Approximate values from a learned model for known or invented materials.

With ML-r2SCAN+rVV10, we obtain for Pnma Ca2SiO4(100) on P3121 Se(10-10) a shortest interfacial contact distance of 2.37 Å.
With ML-r2SCAN+rVV10, we obtain for tetragonal HgI2(001) grown on trigonal SnSe2(0001) a shortest interfacial contact distance of 3.72 Å.
Calculations on Pm-3m FeNi3(110) on Pmmn Ag3Sn(100) with ML-r2SCAN+rVV10 yield a shortest interfacial contact distance of 2.56 Å.
Calculations on Fm-3m PbTe(111) on P63mc MgTe(11-20) with ML-r2SCAN+rVV10 yield a shortest interfacial contact distance of 2.89 Å.
Calculations on cubic CeO2(111) grown on orthorhombic Y3TaO7(010) with ML-r2SCAN+rVV10 yield a shortest interfacial contact distance of 2.11 Å.
Calculations on α2-Ti3Al(10-10) grown on rhombohedral AlF3(10-14) with ML-r2SCAN+rVV10 yield a shortest interfacial contact distance of 1.98 Å.
Calculations on trigonal ThCu2P2(0001) grown on trigonal Rb2PtC2(11-20) with ML-r2SCAN+rVV10 yield a shortest interfacial contact distance of 2.32 Å.
Calculations on P63/m Nb3Te4(11-20) on Cmcm CaPtO3(110) with ML-r2SCAN+rVV10 yield a shortest interfacial contact distance of 1.90 Å.
Calculations on monoclinic GeS2(001) grown on cubic Si(110), coincidence cell 4 with ML-r2SCAN+rVV10 yield a shortest interfacial contact distance of 2.11 Å.
Calculations on trigonal Ta2C(10-10) grown on cubic HfC(100) with ML-r2SCAN+rVV10 yield a shortest interfacial contact distance of 2.09 Å.
With ML-r2SCAN+rVV10, we obtain for rhombohedral NaYS2(10-11) grown on GaSe(0001) [P63/mmc] a shortest interfacial contact distance of 3.26 Å.
With ML-r2SCAN+rVV10, we obtain for P3121 IrGe4(10-10) on P4/nmm SrTiN2(001) a shortest interfacial contact distance of 1.92 Å.
Calculations on cubic HfC(100) grown on cubic RbAu(100) with ML-r2SCAN+rVV10 yield a shortest interfacial contact distance of 2.61 Å.
With ML-r2SCAN+rVV10, we obtain for tetragonal HgI2(001) grown on trigonal SrZn2P2(0001) a shortest interfacial contact distance of 2.90 Å.
Calculations on R-3m Bi2Te2S(0001) on P3121 Se(10-10) with ML-r2SCAN+rVV10 yield a shortest interfacial contact distance of 3.48 Å.
Calculations on cubic ScAl3(110) grown on orthorhombic PbZrO3(100) with ML-r2SCAN+rVV10 yield a shortest interfacial contact distance of 1.91 Å.